crystal & theory & remark & density [g/cm³] \\
\hline
amorphous Na74B14Ge12 oxide & ML-r²SCAN+rVV10 & a learned potential made the glass & 3.02 \\
amorphous Si48Al35Ca9Zr8 oxynitride with 60% N & ML-r²SCAN+rVV10 & a learned potential made the glass & 3.23 \\
amorphous Ta5S89Te6 & ML-r²SCAN+rVV10 & a learned potential made the glass & 2.56 \\
a-Ge–Sb–Te (4 at.% Ge, 35 at.% Sb and 61 at.% Te) & ML-r²SCAN+rVV10 & a learned potential made the glass & 5.82 \\
W–Si amorphous alloy (83 at.% W and 17 at.% Si) & ML-r²SCAN & a learned potential made the glass & 16.54 \\
amorphous Ge37Si36Se27 & ML-r²SCAN+rVV10 & a learned potential made the glass & 4.11 \\
amorphous tellurium germanium oxide (Ge/(Te+Ge) = 0.49) & ML-r²SCAN+rVV10 & a learned potential made the glass & 4.93 \\
amorphous P75In16Ga9 oxide & ML-r²SCAN+rVV10 & a learned potential made the glass & 3.15 \\
a-Ti0.59Ge0.29Ta0.12Ox & ML-r²SCAN+rVV10 & a learned potential made the glass & 4.49 \\
a-Zr-La-O-N (cation ratio Zr:La = 85:15, N/(N+O) = 0.6) & ML-r²SCAN+rVV10 & a learned potential made the glass & 5.66 \\
a-Ge–As–Te–S (16 at.% Ge, 6 at.% As, 47 at.% Te and 31 at.% S) & ML-r²SCAN+rVV10 & a learned potential made the glass & 4.47 \\
a-SiWZrOx (Si:W:Zr = 77:16:7) & ML-r²SCAN+rVV10 & a learned potential made the glass & 3.09 \\
a-In–As–Se (7 at.% In, 28 at.% As and 65 at.% Se) & ML-r²SCAN+rVV10 & a learned potential made the glass & 4.60 \\
a-Ga–Ge–Te (18 at.% Ga, 69 at.% Ge and 13 at.% Te) & ML-r²SCAN+rVV10 & a learned potential made the glass & 5.37 \\
Co–Si–B amorphous alloy (84 at.% Co, 4 at.% Si and 12 at.% B) & ML-r²SCAN & a learned potential made the glass & 8.42 \\
amorphous Zr74Li26 oxide & ML-r²SCAN+rVV10 & a learned potential made the glass & 5.00 \\